Crystal  Space group  Theory  Mean field temperature [K]
Ba$_{2}$MgFe$_{2}$O$_{6}$  I4/mmm  ML-r²SCAN  810